Source of all values: a machine-learned model estimating the named method's output, not calculations or measurements. Some random noise has been added.

The table lists the ML-predicted HSE06 neutral-pair binding energy (positive when the pair is more stable than its separate neutral parts) for an interstitial Na atom immediately neighbouring B substituting for Ge in SiGe, ordered as zinc blende (the real alloy is random) as 0.8 eV.
Checked the ML-predicted HSE06 sequential binding energy (energy with which the preformed neutral cluster holds one further neutral interstitial) for the defect in silicon made by adding N at an interstitial site to the C3V cluster and got about 2.2 eV.
If you need the interstitial binding energy (relative to the existing neutral cluster and a distant neutral interstitial, positive if bound) for a vacancy whose nearest neighbours include four Te in Si after capturing the Cu_i defect, ML-predicted HSE06 gives about 0.7 eV.
Note on one Hf atom in an interstitial position bound to a cluster of three N substituted next to a vacancy in silicon (remark: all defects neutral): binding energy of the added interstitial with ML-predicted HSE06 is 2.60 eV.
Estimated total binding energy (fully separated minus clustered, neutral charge states throughout) for a single AlTeV defect in Si (Fd-3m) (ML-predicted HSE06): 4.27 eV.
The ML-predicted HSE06 complex binding energy (sum of the two neutral formation energies minus that of the neutral pair) for a complex of a single La atom replacing Ge and the Si-on-Ge substitution at nearest-neighbour separation in germanium is 0.4 eV.
With the ML-predicted HSE06 functional, the neutral complex binding energy for H at an interstitial site and the Nb interstitial side by side in Si (Fd-3m) works out to 1.4 eV.
Within the ML-predicted HSE06 approximation, the complex binding energy (sum of the two neutral formation energies minus that of the neutral pair) for interstitial Cr in the first coordination shell of an extra Pd atom between lattice sites in Ge takes the value 0.9 eV.
The interstitial detachment energy (cost of moving the added interstitial far from the cluster, all species neutral) obtained with ML-predicted HSE06 for the complex formed when one Fe atom in an interstitial position joins the SeV cluster in Ge is 3.3 eV.
The ML-predicted HSE06 value of the pair dissociation energy (energy needed to split the neutral pair into isolated neutral defects) for Mg occupying one Si site directly beside a single Ta atom replacing Si in SiGe is 1.2 eV.
In the case of an extra Li atom between lattice sites with a single P atom replacing Si as its nearest neighbour in SiGe, ordered as zinc blende (the real alloy is random), the pair stabilization energy (energy saved by combining two neutral defects into a neutral complex) from ML-predicted HSE06 is about 0.7 eV.
Within ML-predicted HSE06, the neutral complex binding energy for the Cr interstitial adjacent to an interstitial Al atom in Si comes to about 1.2 eV.
With the ML-predicted HSE06 functional, the association energy (energy released on pairing, with all species neutral) for vanadium at an interstitial site and one Mn atom in place of a host Ge atom side by side in Ge (Fd-3m) works out to 3.08 eV.
For a system consisting of SiGe containing Be occupying one Si site and the V_Si defect as nearest neighbours, the ML-predicted HSE06 binding energy (cost of moving the two defects far apart, all species neutral) is about 0.44 eV.
The ML-predicted HSE06 prediction for the total binding energy (neutral cluster relative to all its separate neutral parts, positive if bound) of a single Bi3V defect in Ge (Fd-3m) is 4.7 eV.
The predicted neutral binding energy (referenced to the two isolated neutral defects, positive if pairing is favoured) for the Ca-on-Si substitution immediately neighbouring a single Mg atom replacing Si in Si (Fd-3m), using ML-predicted HSE06, is about 2.6 eV.
System: a complex of substitutional Hf and Ni on a host lattice site at nearest-neighbour separation in Si (Fd-3m); functional: ML-predicted HSE06; neutral complex binding energy: 1.3 eV.
